| Crystal | Symmetry | Theory | Result |
|---|---|---|---|
| TbCo12B6 | R-3m, rhombohedral | ML-r²SCAN, quasi-harmonic to first order | average linear CTE at 300 K (r2SCAN) 9.1 ppm/K |
| La2O3 | Ia-3 | ML-r²SCAN, quasi-harmonic to first order | average linear CTE at 300 K (r2SCAN) 7.4 ppm/K |
| Sc4Ge3 | I-43d | ML-r²SCAN, quasi-harmonic to first order | average linear CTE at 300 K (r2SCAN) 11.8 ppm/K |
| HgGe2O5 | Pbam, orthorhombic | ML-r²SCAN | mean linear CTE at 300 K 6.9 ppm/K |
| Mg8Zr3Cu5Sn | Fm-3m, cubic | ML-r²SCAN, quasi-harmonic to first order | average linear CTE at 300 K (r2SCAN) 15.0 ppm/K |
| Zr2Ge | P6_3/mmc, hexagonal | ML-r²SCAN+rVV10, quasi-harmonic to first order | average linear CTE at 300 K (r2SCAN) 7.7 ppm/K |
| Fe9Cu7 | Pm-3m, cubic | ML-r²SCAN, quasi-harmonic to first order | average linear CTE at 300 K (r2SCAN) 12.9 ppm/K |
| ZrRuPdGa | I-4m2 | ML-r²SCAN, quasi-harmonic to first order | average linear CTE at 300 K (r2SCAN) 9.4 ppm/K |
| Hf8Ga2Ni2N3 | Pm-3m | ML-r²SCAN | mean linear CTE at 300 K 7.5 ppm/K |
| CaSeO4 | I41/a | ML-r²SCAN, quasi-harmonic to first order | average linear CTE at 300 K (r2SCAN) 13.8 ppm/K |
| Ca2AlV15Co2C7 | R-3m, rhombohedral | ML-r²SCAN, quasi-harmonic to first order | average linear CTE at 300 K (r2SCAN) 6.6 ppm/K |
| ScMn2Nb4In6 | Pm-3m, cubic | ML-r²SCAN, quasi-harmonic to first order | average linear CTE at 300 K (r2SCAN) 11.0 ppm/K |
| BaGa2SiSe6 | P1, triclinic | ML-r²SCAN, quasi-harmonic to first order | average linear CTE at 300 K (r2SCAN) 14.1 ppm/K |
| Rb2AgInF6 | Fm-3m, cubic | ML-r²SCAN, quasi-harmonic to first order | average linear CTE at 300 K (r2SCAN) 19.8 ppm/K |
| LiMoO2 | Fd-3m, cubic | ML-r²SCAN+U | mean linear CTE at 300 K 16.7 ppm/K |
| MgW6Ca5 | P-3m1, trigonal | ML-r²SCAN, quasi-harmonic to first order | average linear CTE at 300 K (r2SCAN) 12.3 ppm/K |